Rough figures, taken from calculations and perturbed at random.

The approximate r²SCAN functional places the work of adhesion Wad for rigid separation for crystalline Hf3WN4 on amorphous HfO2 with 7 O/nm² between them (remark: a learned potential made the glass) at 5.1 J m-2.
In this work, the work of adhesion Wad for rigid separation for the Tl3Ba/amorphous Al2O3 interface (remark: a learned potential made the glass) at the approximate r²SCAN level is 1.18 J m-2.
The predicted work of adhesion W_adh for rigid separation for monolayer WSSe (Se side down) on TiN(100), using approximate r²SCAN+rVV10, is 0.8 J m-2.
For reference, the approximate r²SCAN+rVV10 work of adhesion W_adh for rigid separation for 1L-PdSe2 contacted by NbSe2 is 0.72 J m-2.
The entry for 1L-GaSe contacted by Co(0001) records the approximate r²SCAN+rVV10 work of adhesion W_adh for rigid separation as about 0.6 J m-2.
Note on 1L-ZrSe3 contacted by Cu(100) (remark: the sheet didn't stay whole): work of adhesion W_adh for rigid separation with approximate r²SCAN+rVV10 is 1.39 J m-2.
The predicted work of adhesion W_adh for rigid separation for monolayer arsenene on Sn(100), using approximate r²SCAN+rVV10, is about 0.27 J m-2.
The approximate r²SCAN number for the work of adhesion Wad for rigid separation of the HfSb/amorphous HfO2 interface (remark: a learned potential made the glass) is 1.5 J m-2.
The approximate r²SCAN work of adhesion Wad for rigid separation for the crystalline Ir/amorphous Al2O3 interface, interfacial oxygen 4.5 nm⁻² (remark: a learned potential made the glass) is 1.57 J m-2.
The approximate r²SCAN+rVV10 number for the work of adhesion W_adh for rigid separation of 1L-SnSe2 contacted by Co(10-10) (remark: the sheet didn't stay whole) is about 4.7 J m-2.
For 1L-HfSe2 contacted by TiS2, approximate r²SCAN+rVV10 gives the work of adhesion W_adh for rigid separation as about 0.49 J m-2.
As for the crystalline Hf3MoN4/amorphous ZrO2 interface, interfacial oxygen 4.5 nm⁻² (remark: a learned potential made the glass), the work of adhesion Wad for rigid separation with approximate r²SCAN comes out at about 5.6 J m-2.
For the work of adhesion Wad for rigid separation for the crystalline ScZrN2/amorphous HfO2 interface, interfacial oxygen 4.5 nm⁻² (remark: a learned potential made the glass), the approximate r²SCAN value is about 5.95 J m-2.
The approximate r²SCAN result for the work of adhesion Wad for rigid separation of the largely disordered Ba/amorphous Al2O3 interface, interfacial oxygen 4.5 nm⁻² (remark: a learned potential made the glass) is 2.4 J m-2.
When crystalline Ti on amorphous Al2O3 with 4.5 O/nm² between them (remark: a learned potential made the glass) is treated with approximate r²SCAN, the work of adhesion Wad for rigid separation is about 2.79 J m-2.
